Estimates, from a fitted model

For each compound: ML-estimated band gap [electron-volts]; ML-estimated energy of formation [eV/atom]; ML-estimated hardness H [HV]; ML-estimated compression modulus [GPa]
NaTb$_{5}$Se$_{8}$ (sodium terbium selenide) 1.90 -2.04 325 67
NaGe$_{2}$As$_{3}$ 1.20 -0.20 315 33.1
Cu$_{0.68}$Ga$_{0.6016}$Al$_{0.0384}$Ge$_{0.35}$S$_{2}$ 2.28 -0.68 451 65
Li$_{0.87}$Zn$_{0.05}$Ga$_{0.13}$Ge$_{1.95}$N$_{3}$ 3.71 -0.50 1385 140
Tl$_{3}$Ta$_{0.6}$Nb$_{0.4}$S$_{4}$ (thallium tantalum niobium sulfide) 2.03 -0.70 90 23.9
RbEr2TlS7 2.10 -1.39 219 41.9
orthorhombic CsPb$_{0.26}$Sn$_{0.74}$Br$_{3}$ (cesium lead tin bromide) (Pnma) 1.81 -1.37 52 16.6
EuP2BiS8 1.73 -0.73 179 30.3
KS$_{4}$SiY 3.63 -1.66 250 28.2
Cd2.7Zn0.3Bi2S7 1.62 -0.50 162 43.9
Y$_{2}$Cu(SeO$_{3}$)$_{4}$ 3.08 -1.81 415 46.0
Na$_{2}$Ga$_{2}$Te$_{3}$S 1.77 -0.81 137 27.4
AlInGe$_{3}$Se$_{6}$ 1.56 -0.50 188 28.4
PbHfSe$_{3}$ (lead hafnium selenide) 0.91 -1.09 141 34.5
GaRbSe$_{3}$ (gallium rubidium selenide) 2.05 -0.89 129 18.8
AgMoBr$_{6}$ (silver molybdenum bromide) 1.45 -0.59 103 15.1